formula, space group, functional, interband ε_2 at 3 eV
Pr5Ge3C, "P6_3/mcm, #193", ML-DFT (r2SCAN), 11.2
Al3Ir4Ba2Ge, "Cmmm, #65", ML-DFT (r2SCAN), 12.0
YNiMnP2, I-4m2, ML-DFT (r2SCAN), 11.6
GaScTi4N2, "P-6m2, #187", ML-DFT (r2SCAN), 12.4
InY3P, "Pm-3m, #221", ML-DFT (r2SCAN), 11.9
Pt2ZrMgAu, "I-4m2, #119", ML-DFT (r2SCAN), 13.5
Y2Pt4AlSn3, I4, ML-DFT (r2SCAN), 10.9
PtRuIn2, "C2/m, #12", ML-DFT (r2SCAN), 12.2
Ni5Sr2B4, "C2/m, #12", ML-DFT (r2SCAN), 9.1
RhPt4B3, Cc, ML-DFT (r2SCAN), 14.3
Sc3Ta3In5Ge3Pt3, "Pnma, #62", ML-DFT (r2SCAN), 17.1
Th2PdZn16, R3m, ML-DFT (r2SCAN), 14.8
In7CuBa2, "P-4m2, #115", ML-DFT (r2SCAN), 13.5
CrCoCuSi2, "I-4m2, #119", ML-DFT (r2SCAN), 12.8
Ca2Zn6Ni2Os, P-3, ML-DFT (r2SCAN), 11.0
Ga3V4Hf6Si3, "P6_3/mcm, #193", ML-DFT (r2SCAN), 14.9
ZnPdAl, "P6_3/mmc, #194", ML-DFT (r2SCAN), 11.8
Ca4Ag3In, R-3m, ML-DFT (r2SCAN), 6.59
La8Mn2AgGeRu3, "Pmm2, #25", ML-DFT (r2SCAN), 14.5
Ag3MgBa2Sb4, "P-4m2, #115", ML-r2SCAN+rVV10, 14.8
Cu2BiSn, P21/m, ML-DFT (r2SCAN), 11.5
Ga2Cu9Ca, "R-3m, #166", ML-DFT (r2SCAN), 9.3
Au2Ba2Ge, "C2/c, #15", ML-DFT (r2SCAN), 7.38
InTi2Sr5, "Pbam, #55", ML-DFT (r2SCAN), 5.90
Fe12Si3Pt, "P6_3/mmc, #194", ML-DFT (r2SCAN), 14.1
AgHfPr3, "Cmcm, #63", ML-DFT (r2SCAN), 10.7
AuSb4, "P2_1/c, #14", ML-r2SCAN+rVV10, 18.8
La2AgSnGe2PdAu2, "P4mm, #99", ML-DFT (r2SCAN), 11.0
Ca2Pd7Pt12Rh3, P-3m1, ML-DFT (r2SCAN), 12.2
Mg3Ni2CuGa3, P-62m, ML-DFT (r2SCAN), 18.0
GaMg23Ce6, "Fm-3m, #225", ML-DFT (r2SCAN), 10.2
Mo6NdTe8, "R-3, #148", ML-DFT (r2SCAN), 16.2